Surrogate-model predictions

When a nearest-neighbor pair of a F atom at an interstitial site and a missing Ga atom in ZB GaAs is calculated with ML-estimated HSE06, the binding energy (Fermi level at the valence band's top) is 1.27 eV.

We ran estimated HSE06 on Al on Hf's site next to Li on Zr's site in Hf0.5Zr0.5O2 in hafnia's polar orthorhombic form, with Hf and Zr in alternate (001) planes and found that its binding energy of the pair in charge state -4 is -0.11 eV.

When a complex of Lu substituting for Hf and a Mg_Hf substitution in monoclinic HfO2 is calculated with ML-HSE06, the stabilization energy of the pair in Lu_Hf(+1) + Mg_Hf(+1) → Lu_Hf–Mg_Hf(+2) is 0.7 eV.

When the Cu_i-O_i pair in α-quartz SiO2 is calculated with ML-HSE06 (remark: shallow levels aren't counted), the ε(+2/+1) referenced to the valence band edge is 0.74 eV.

When the Mo_Zr substitutional defect adjacent to Sc at a site normally held by Zr in monoclinic ZrO2 [P21/c] is calculated with surrogate HSE06, the complex binding energy for total charge +2 is 0.18 eV.

We ran ML-predicted r2SCAN on the +1 state of F_i in WSe2 (bulk 2H) and found that its migration enthalpy is 1.24 eV.

When Li on B's site next to interstitial C in h-BN [P63/mmc] is calculated with ML-predicted HSE06 (remark: shallow levels aren't counted), the 0/-1 thermodynamic level (from VBM) is 2.76 eV.

When a defect pair of a F interstitial and a vanadium interstitial in A-La2O3 is calculated with surrogate HSE06 hybrid DFT (remark: shallow levels aren't counted), the E(-1/-2) - E_VBM is 4.79 eV.

We ran estimated HSE06 on a complex of Au substituting for Si and Pt at a Si site in c-Si and found that its pair binding energy (Au_Si(-1) + Pt_Si(-1) → Au_Si–Pt_Si(-2)) is 1.39 eV.

We ran ML-HSE06 on the Li_Mo-F_i complex in 2H-MoS2 and found that its reaction energy gain for Li_Mo(0) + F_i(-1) + h⁺ → Li_Mo–F_i(0) is 1.17 eV.

When interstitial Cu next to interstitial Li in zircon, ZrSiO4 is calculated with ML-HSE06 (remark: shallow levels aren't counted), the +2/0 level relative to the VBM is 4.87 eV.

We ran ML-predicted HSE06 on the Cl_F-Si_Ca pair in fluorite CaF2 (remark: shallow levels aren't counted) and found that its transition level below conduction band (+2/0) is 2.86 eV.